Estimated by a model fitted to DFT

formula & functional & remark & work of separation [J/m²] \\
\hline
cubic YNi$_{2}$(100)/cubic CaTe(100) stack & ML-predicted r2SCAN+rVV10 & this method failed a lab check: work of separation & 1.1 \\